Estimates from a network trained on simulations for real and hypothetical materials (not simulated directly):

ML-r2SCAN with HSE06's shift run on amorphous Sb4Te80Se16 (remark: a learned potential made the glass; this method failed a lab check) finished: estimated Tauc gap = 0.52 eV
ML-r2SCAN+rVV10 with HSE06 band edges run on P213 PtAl(110) on P42/m La2Pd2O5(110) (remark: this method failed a lab check) finished: electron barrier = 0.72 eV
ML-r2SCAN meta-GGA run on Ba3Pt4Sc (No. 51) finished: energy of formation = -0.90 eV per atom
ML-r2SCAN with HSE06's shift run on glassy hafnium strontium zirconium oxide (Sr/(Hf+Sr+Zr) = 0.19, Zr/(Hf+Sr+Zr) = 0.17) (remark: a learned potential made the glass; this method failed a lab check) finished: estimated Tauc gap = 5.43 eV
ML-r2SCANh run on Sr2GeO4 (strontium orthogermanate) (No. 164) finished: electronic permittivity = 2.95
ML-r2SCAN meta-GGA run on RuTe2Th3 (No. 62), (101) surface finished: work function = 3.37 eV
ML-r2SCAN meta-GGA run on Ga2LaRhRu (No. 119) finished: plasma frequency = 2.45 eV
ML-r2SCAN+rVV10 with HSE06 band edges run on CuAlO2(01-12) [R-3m]/ZnAl2O4(100) [Fd-3m] junction finished: valence offset (film less substrate) = 2.84 eV
ML-r2SCAN meta-GGA run on AlAuS4Zn2 (No. 111), (001) surface finished: adsorption energy of COOH by r2SCAN = 0.32 eV
ML-r2SCAN meta-GGA run on LaNa2Se (No. 129) finished: estimated band gap = 0.00 eV
ML-r2SCAN meta-GGA run on glassy GeLaON (27.5 at.% Ge, 9.7 at.% La, 49.7 at.% O and 13.2 at.% N) (remark: a learned potential made the glass) finished: formation energy = -2.13 eV/atom
ML-r2SCAN meta-GGA run on BaCrO4 (barium chromate(VI)) (No. 88) finished: mean lattice thermal conductivity with one isotope of each element at 300 K by the Boltzmann equation in r2SCAN = 1.68 W/(m K)